compound  method  remark  effective work function [eV]
crystalline MoRu on amorphous SiO2  ML-r2SCAN meta-GGA  a learned potential made the glass; this method failed a lab check  4.32